Values estimated by a neural network for possibly hypothetical materials (not calculations):

Pd in Co at 750 K; ML-r2SCAN; grain-boundary segregation free energy ΔG_seg -0.31 eV
solid solution of hafnium in aluminum at a temperature of 600 K; ML-r2SCAN; grain-boundary segregation free energy ΔG_seg -0.33 eV
H in Co at 450 K; ML-r2SCAN; grain-boundary segregation free energy ΔG_seg -0.24 eV
solid solution of silicon in palladium at a temperature of 450 K; ML-r2SCAN; grain-boundary segregation free energy ΔG_seg -0.95 eV
S in Al at 750 K; ML-r2SCAN; grain-boundary segregation free energy ΔG_seg -1.03 eV
solid solution of tantalum in nickel at a temperature of 550 K; ML-r2SCAN; grain-boundary segregation free energy ΔG_seg -0.51 eV
Zn in hcp Co at 650 K; ML-r2SCAN; grain-boundary segregation free energy ΔG_seg -0.13 eV
Mn in Al at 750 K; ML-r2SCAN; grain-boundary segregation free energy ΔG_seg -0.09 eV
solid solution of iodine in ruthenium at a temperature of 700 K; ML-r2SCAN; grain-boundary segregation free energy ΔG_seg -1.42 eV
Zn in Ru at 550 K; ML-r2SCAN; grain-boundary segregation free energy ΔG_seg -0.47 eV
solid solution of rhodium in copper at a temperature of 700 K; ML-r2SCAN; grain-boundary segregation free energy ΔG_seg -0.13 eV
solid solution of tantalum in aluminum at a temperature of 500 K; ML-r2SCAN; grain-boundary segregation free energy ΔG_seg -0.32 eV